## Mo2LaMg2O8 (#148)
ML-r2SCAN+U shifted to the HSE06 gap results
birefringence at 589 nm: 0.29

## W4MoTa2Li8O17 (#15)
ML-r2SCAN+U shifted to the HSE06 gap results
birefringence at 589 nm: 0.54

## Si5Sn5O12 (P42/mnm)
ML-r2SCAN+rVV10 shifted to the HSE06 gap results
birefringence at 589 nm: 0.223

## CuCo11O16 (P2/m)
ML-r2SCAN+U shifted to the HSE06 gap results
birefringence at 589 nm: 0.191

## Cs10Si4Te3 (#1)
ML-r2SCAN+rVV10 shifted to the HSE06 gap results
birefringence at 589 nm: 0.214

## Tl3Zr2KCl12 (#14)
ML-r2SCAN+rVV10 shifted to the HSE06 gap results
birefringence at 589 nm: 0.0203

## PtMgMn3O8 (Cm)
ML-r2SCAN+U shifted to the HSE06 gap results
birefringence at 589 nm: 0.31

## B2HfSnO6 (#147)
ML-r2SCAN+U shifted to the HSE06 gap results
birefringence at 589 nm: 0.076

## P14H15F2NS (#2)
ML-r2SCAN+rVV10 shifted to the HSE06 gap results
birefringence at 589 nm: 0.205

## MnSrO2 (#29)
ML-r2SCAN shifted to the HSE06 gap results
birefringence at 589 nm: 0.034

## RbCoS2O8 (#2)
ML-r2SCAN+U shifted to the HSE06 gap results
birefringence at 589 nm: 0.231

## Sr2YTl2Ga2AgCl16 (P-1)
ML-r2SCAN+rVV10 shifted to the HSE06 gap results
birefringence at 589 nm: 0.0194

## MoU3Rb2O12 (#12)
ML-r2SCAN+U shifted to the HSE06 gap results
birefringence at 589 nm: 0.050

## AgGd3Sr3O12 (#2)
ML-r2SCAN shifted to the HSE06 gap results
birefringence at 589 nm: 0.52

## InTlNa2Cl6 (#146)
ML-r2SCAN+rVV10 shifted to the HSE06 gap results
birefringence at 589 nm: 0.0087

## MnMg2Si2Se7 (#15)
ML-r2SCAN+U shifted to the HSE06 gap results
birefringence at 589 nm: 0.104